# Properties predicted by machine learning for possibly hypothetical materials

## Bi₂HgZnNa₂F₁₂ (P1)
ML-r²SCAN results
predicted band gap E_g: 3.76 eV

## InSi₂Te₇ glass
ML-r²SCAN+rVV10 results
remark: a learned potential made the glass
Young's modulus E: 18.4 GPa

## germanium-arsenic-selenium-sulfur glass (7 at.% Ge, 17 at.% As, 57 at.% Se and 19 at.% S)
ML-r²SCAN+D3 results
remark: a learned potential made the glass
predicted energy gap excluding band tails: 1.81 eV

## NaSi₂N₃ (P3₁)
ML-HSE06 results
predicted band gap E_g: 5.53 eV

## Cu₈Mg₃CaGe₄Te₁₆ (I-42m)
ML-r²SCAN results
hole effective mass: 0.67 m₀

## Ti₂N deposited on diamond(001)
ML-r²SCAN with HSE06 band edges results
remark: this method failed a lab check
n-SBH: 4.05 eV

## dysprosium manganese silicide DyMn₄Si₂ (P4₂/mnm)
ML-r²SCAN results
shear modulus μ: 66 GPa

## CoTaCa₃Si₂N₂ (P-1)
ML-r²SCAN results
heat of formation: -0.91 eV per atom

## tungsten molybdenum selenide WMoSe₄ (P-6m2), niobium at the tungsten position (NbW)
ML-HSE06 results
remark: further charges may be stable
(0/-1) defect level above the top of the valence band: 0.11 eV

## In₀.₉₃₇₅Al₀.₀₆₂₅As₀.₁₈₇₅P₀.₈₁₂₅/GaAsSb (Sb fraction 0.6875) on GaSb(001)
ML-HSE06 with spin–orbit coupling results
remark: this method failed a lab check
band offset VBM(first layer) − VBM(second layer): -0.69 eV

## ZnMg₂SbP (Cmc2₁)
ML-r²SCAN+rVV10 results
average electron effective mass: 0.30 m₀

## β-AlGaO₃/β-AlIn₀.₂₅Ga₀.₇₅O₃ on β-AlGaO₃(010)
an ML model of a dielectric-dependent hybrid with spin–orbit coupling results
remark: this method failed a lab check
band offset VBM(first layer) − VBM(second layer): 0.05 eV